Estimated by a model fitted to DFT

Calculations on cubic Co₂MnSi(111) grown on tetragonal Nb₃B₂(100) with surrogate r2SCAN+rVV10 yield a work of separation of 4.91 J/m².